Q: What does ML-r²SCAN+rVV10 give for bilayer SnSeS (remark: this method failed a lab check)?
A: The work of separation is 0.250 J/m².